Calculated results with some random noise added

At the approximate r²SCAN level, Sn_i diffusion in SiC (silicon carbide) (P6_3mc, No. 186) (4H, neutral charge state) (remark: r2SCAN's barrier changed by +0.55 eV from the smaller supercell to the larger, so it may not be converged in the cell's size) shows a 2D migration barrier in the (0 0 1) plane of 3.25 eV. According to approximate HSE06, Ag migration by the interstitial mechanism in TiO2 (P42/mnm) (rutile, charge +1) has a migration energy (Em) parallel to [0 0 1] of 0.48 eV.